Task: estimate the ML-r²SCAN+rVV10 with HSE06 band edges result for monolayer h-BN on Ta(111) (remark: this method failed a lab check).
Answer: electron barrier 1.46 eV

Q: What does an ML model of the study of a defect (r²SCAN, against HSE06's band edges) give for a substitutional N impurity at the O site in lutetium orthovanadate (LuVO₄) (No. 13) (remark: further charges may be stable)?
A: The defect's formation energy in mid-gap, under the growth that favours it is 3.08 eV.